Learned estimates of DFT results for possibly hypothetical materials:

Crystal; Symmetry; Theory; Estimated bandgap [eV]
ordered K₁.₅Na₀.₂₅Li₀.₂₅US₃; P3m1; ML-hybrid DFT (HSE06); 2.0
potassium beryllium actinium fluoride KBeAcF₆; P2₁/m; ML-hybrid DFT (HSE06); 9.5
YScAlF7; P21; ML-hybrid DFT (HSE06); 2.6
Ce₂H₂I₃Cl; P3m1; ML-hybrid DFT (HSE06); 3.6
Cs₂Te₂O₅; Pbca; ML-hybrid DFT (HSE06); 4.3
hafnium zirconium rhenium oxide Hf₁₄ZrReO₃₂; P1; ML-hybrid DFT (HSE06); 2.9
rubidium potassium gold bromide Rb₃KAu₃Br; R3̄m; ML-hybrid DFT (HSE06); 2.2
La2Zr2O7; Fd-3m; ML-hybrid DFT (HSE06); 5.6
bismuth manganese platinum oxide Bi₂MnPtO₆; P2₁/c; ML-hybrid DFT (HSE06); 2.0
CoNb₄Mn₂SiB₂; F4̄3m; ML-hybrid DFT (HSE06); 0.0
N2Br3F; C2/m; ML-hybrid DFT (HSE06); 3.0
UNa₄Ba₃GeO₉; P2₁/c; ML-hybrid DFT (HSE06); 3.1
C12H12Ag2CoN8; P-421c; ML-hybrid DFT (HSE06); 4.3
silver scandium indium selenide Ag₂ScInSe₄; I4̄; ML-hybrid DFT (HSE06); 2.1
K2Cu3MgF12; R-3m; ML-hybrid DFT (HSE06); 0.0
RuMnSeO₆; P3̄1c; ML-hybrid DFT (HSE06); 1.5
C₈H₂₄Cl₂N₂O; C2/c; ML-hybrid DFT (HSE06); 6.9
UVO₁₁AsS; P1̄; ML-hybrid DFT (HSE06); 3.5
ordered CuIn₀.₅Al₀.₅Te₀.₅S₁.₅; P1; ML-hybrid DFT (HSE06); 1.7
Ag₂CaGeS₄; I222; ML-hybrid DFT (HSE06); 1.2
Co₂La₂CaSi₃O₁₂; I4₁/acd; ML-hybrid DFT (HSE06); 4.2
Sn₂Ru₈Fe₂Hf₅P₃; I4/mmm; ML-hybrid DFT (HSE06); 0.0
NaSiAlO4; I-4; ML-hybrid DFT (HSE06); 6.7
Be₃Ge₈SO₁₆F₁₂; P1; ML-G0W0 with spin-orbit coupling; 7.2